Rough figures, taken from calculations and perturbed at random

1. 4H-SiC (space group P63mc), Sc on the Si sublattice as a nearest neighbour of Mg on the Si sublattice: approximate HSE06 (-1/-2) level measured from the valence band maximum 0.4 eV
2. monoclinic HfO2 (space group P21/c), Mg_Hf-Zr_Hf pair: approximate HSE06 0/-2 level, VBM-referenced 0.74 eV